Estimates, from a fitted model

Columns: ML-estimated enthalpy of formation from the elements [eV/atom]; ML-estimated fusion temperature [K]; ML-estimated average atomic volume [Å³]; ML-estimated Debye temperature Θ_D [K]; ML-estimated tensile modulus [gigapascals]
Gd2Ni6Mo2W2O19 is -2.11 1700 11.06 430 184
AlAs3Cl2O5 is -1.72 630 18.35 240 30.4
TlVO2H2 is -1.20 880 12.12 250 62
Na3TlF6 is -2.57 990 13.86 290 48.2
Be2SiH2O5 is -2.53 1100 8.86 710 130
Cs2NaAlCl6 is -2.22 810 28.1 200 27.8
ScNi3Al9 is -0.48 1500 15.41 580 195
SbCa is -1.03 1500 31.5 250 58